CaCo2S4 (Cm) / ML-r2SCAN / hole mass: 2.25 m_e